Compound & Functional & E$_{c}$ − E$_{F}$ at the interface [eV] \\
\hline
V(110) on YF3(010) (β-YF3 structure) & ML-r2SCAN+rVV10 with HSE06 band edges & 3.31 \\
C(110) (diamond structure) with a Mo(110) overlayer & ML-r2SCAN+rVV10 with HSE06 band edges & 4.14 \\
ZrO$_{2}$(110) (polar orthorhombic hafnia structure) with a Sb(0001) overlayer & ML-r2SCAN+rVV10 with HSE06 band edges & 2.85 \\
Sr-terminated SrSnO$_{3}$(010) (orthorhombic perovskite structure) with a Cr(110) overlayer & ML-r2SCAN+rVV10 with HSE06 band edges & -0.05 \\
AlF$_{3}$(11$\bar{2}$0) (rhombohedral trifluoride structure) with a Sr(111) overlayer & ML-r2SCAN+rVV10 with HSE06 band edges & 1.92 \\
Pt3Sn(111) on Sn-ended SrSnO3(010) (orthorhombic perovskite structure) & ML-r2SCAN+rVV10 with HSE06 band edges & 1.50 \\
CaTiO$_{3}$(100) (orthorhombic perovskite structure) with an Ag(001) overlayer & ML-r2SCAN+rVV10 with HSE06 band edges & 0.23 \\
Rh(001) on MgF2(100) (rutile structure) & ML-r2SCAN+rVV10 with HSE06 band edges & 3.22 \\
NaTaO$_{3}$(120) (orthorhombic perovskite structure) with a V(110) overlayer & ML-r2SCAN+rVV10 with HSE06 band edges & -0.04 \\
SrMoO$_{4}$(001) (scheelite structure) with a Hf(0001) overlayer & ML-r2SCAN+rVV10 with HSE06 band edges & 0.65 \\
LiTaO$_{3}$(11$\bar{2}$0) (lithium niobate structure) with a CuPd(110) overlayer & ML-r2SCAN+rVV10 with HSE06 band edges & 1.70 \\
Ni(001) on CaTiO3(100) (orthorhombic perovskite structure) & ML-r2SCAN+rVV10 with HSE06 band edges & 0.25 \\
ZrO$_{2}$(001) (tetragonal zirconia structure) with a Sc(0001) overlayer & ML-r2SCAN+rVV10 with HSE06 band edges & 0.83 \\
Li$_{2}$O(110) (antifluorite structure) with a Ga(010) overlayer & ML-r2SCAN+rVV10 with HSE06 band edges & 3.26 \\
Y$_{2}$O$_{3}$(110) (bixbyite structure) with a Bi(0001) overlayer & ML-r2SCAN+rVV10 with HSE06 band edges & 3.09 \\
Ca-terminated CaSnO$_{3}$(010) (orthorhombic perovskite structure) with an Al(001) overlayer & ML-r2SCAN+rVV10 with HSE06 band edges & -0.08 \\
K(110) on HfO2(101) (tetragonal zirconia structure) & ML-r2SCAN+rVV10 with HSE06 band edges & 0.82 \\
Os(0001) on YTaO4(010) (M′-fergusonite structure) & ML-r2SCAN+rVV10 with HSE06 band edges & 1.35 \\
SrO(001) (rock salt structure) with a Cu(001) overlayer & ML-r2SCAN+rVV10 with HSE06 band edges & 2.20 \\
YOF(0001) (rhombohedral oxyfluoride structure) with a W(110) overlayer & ML-r2SCAN+rVV10 with HSE06 band edges & 2.77 \\
Sr-terminated SrZrO$_{3}$(101) (orthorhombic perovskite structure) with a Tl(0001) overlayer & ML-r2SCAN+rVV10 with HSE06 band edges & 2.11 \\
La$_{2}$SiO$_{5}$(100) (X1 oxyorthosilicate structure) with a Ca(111) overlayer & ML-r2SCAN+rVV10 with HSE06 band edges & 1.25 \\
Cd(0001) on LiGaO2(010) (β-NaFeO2 structure) & ML-r2SCAN+rVV10 with HSE06 band edges & 1.54 \\
La-terminated La$_{2}$SiO$_{5}$(010) (X1 oxyorthosilicate structure) with a Bi(0001) overlayer & ML-r2SCAN+rVV10 with HSE06 band edges & 2.87 \\
MgF$_{2}$(110) (rutile structure) with a Sn(100) overlayer & ML-r2SCAN+rVV10 with HSE06 band edges & 2.65 \\
Cr(110) on La2O3(0001) (A-type sesquioxide structure) & ML-r2SCAN+rVV10 with HSE06 band edges & 1.09 \\
MgGa$_{2}$O$_{4}$(001) (spinel structure) with a Bi(0001) overlayer & ML-r2SCAN+rVV10 with HSE06 band edges & 1.64 \\
CaO(110) (rock salt structure) with a Ca(111) overlayer & ML-r2SCAN+rVV10 with HSE06 band edges & 1.12 \\
PbWO$_{4}$(001) (scheelite structure) with a TiN(001) overlayer & ML-r2SCAN+rVV10 with HSE06 band edges & 0.64 \\
SnO$_{2}$(100) (rutile structure) with a Ni(111) overlayer & ML-r2SCAN+rVV10 with HSE06 band edges & -0.15 \\
CuAu(101) on Hf-ended SrHfO3(101) (orthorhombic perovskite structure) & ML-r2SCAN+rVV10 with HSE06 band edges & 2.90 \\
CdF$_{2}$(111) (fluorite structure) with an Al$_{3}$Sc(111) overlayer & ML-r2SCAN+rVV10 with HSE06 band edges & 0.08 \\